# Surrogate-model predictions for possibly hypothetical materials

compound  symmetry  case  method  remark  result
Y4Mo4O11  Pbam  -  ML-r2SCAN  -  bulk modulus 162 GPa
CoScB glass (atomic ratio Co:Sc:B = 66:7:27)  -  -  ML-r2SCAN  a learned potential made the glass  ΔEf -0.08 eV per atom
Zr5C4O  R-3m, rhombohedral  -  ML-r2SCAN  -  room-temperature resistivity 45.1 uOhm cm
PbFeO3  R-3  -  ML-PBEsol  -  elastic shear modulus 42.2 GPa
zinc selenide (110)/tetragonal hafnium oxide (100) interface  -  -  ML-r²SCAN+rVV10 with HSE06 band edges  -  valence band offset (film relative to the substrate) 2.64 eV
bilayer InSb2S4Cl  -  -  ML-r²SCAN+rVV10  this method failed a lab check  work of adhesion 0.412 J/m2
TiSb2O5  C2/c, monoclinic  -  ML-HSE06  -  predicted bandgap energy 3.65 eV
Si19.8Zr12.1B1.7O66.4 glass  -  -  ML-r²SCAN with HSE06's shift  a learned potential made the glass; this method failed a lab check  predicted Tauc bandgap Eg 5.76 eV
LiSr2Nb3O10  P4/mmm, tetragonal  (101) face, from the bulk band edges  ML-HSE06  -  ionization potential (IP) 7.01 eV
Bi2Sb3P3O12  Pc, monoclinic  -  ML-r2SCAN  -  bulk modulus 26.4 GPa
Al–Ca–O–N glass (31.3 at.% Al, 17.6 at.% Ca, 24 at.% O and 27.1 at.% N)  -  -  ML-r²SCAN with HSE06's shift  a learned potential made the glass; this method failed a lab check  predicted Tauc bandgap Eg 3.77 eV
Si4Ge3Se4O10  C2/m  -  ML-r2SCAN  without LO-TO splitting  highest optical phonon frequency at Γ 1181 cm^-1
Co3Sb  Pnma  (100) surface  ML-r2SCAN  -  vacuum work function 4.40 eV
La23.5Al7.7Si7.3O61.5 glass  -  -  ML-r²SCAN+rVV10  a learned potential made the glass  ΔEf -3.54 eV per atom
Si17.5Al9.9Mg9.5Ta1.1O62 glass  -  -  an ML model of a learned potential  -  density (d) 2.75 g/cm³
LiAg2SbSeS3  P21/c, monoclinic  S monovacancy, under the most favorable growth conditions for the defect  ML-r²SCAN+rVV10 with HSE06 band edges  further charges may be stable  midgap formation energy 0.83 eV